Output of a DFT surrogate for known or invented materials:

When the (100) face of tetragonal indium zinc sulfide (space group I-4) (from the bulk band edges) is calculated with ML-r²SCAN+rVV10, the IP is 7.2 eV.
When the (011) face of orthorhombic calcium nitride fluoride (space group Pnma) (from the bulk band edges) is calculated with ML-r2SCAN, the IP is 2.5 eV.
When the (241) surface of Co3VO4 (space group Cmmm) (from the bulk band edges) is calculated with ML-r²SCAN+U, the IP is 4.0 eV.
We ran ML-HSE06 on the (110) face of tetragonal HgBa2Te2 (space group P4/nmm) (from the bulk band edges) and found that its IP is 4.3 eV.
We ran ML-r²SCAN+rVV10 on the (001) face of tetragonal ordered CdTe0.2Se0.8 (space group I-4m2) (from the bulk band edges) and found that its IP is 5.5 eV.
When the (110) face of tetragonal ordered AlAs0.5P0.5 (space group I-42d) (from the bulk band edges) is calculated with ML-r2SCAN, the IP is 5.8 eV.
We ran ML-r2SCAN on the (100) surface of RbCr5S8 (space group C2/m) (from the bulk band edges) and found that its IP is 4.7 eV.
When the (111) face of triclinic Cd2BaP2 (space group P1) (from the bulk band edges) is calculated with ML-HSE06, the IP is 3.9 eV.
We ran ML-HSE06 on the (001) face of monoclinic CuP4Se3Cl (space group P2_1/c) (from the bulk band edges) and found that its IP is 6.3 eV.
When the (331) surface of Rb2CaMnF6 (space group Fm-3m) (from the bulk band edges) is calculated with ML-r²SCAN+U, the IP is 4.9 eV.
We ran ML-HSE06 on the (001) face of tetragonal Cd3GeO5 (space group P4/nmm) (from the bulk band edges) and found that its IP is 5.7 eV.
When the (01-12) face of rhombohedral PrClF2 (space group R3) (from the bulk band edges) is calculated with ML-r2SCAN (remark: 4f levels left out), the IP is 8.1 eV.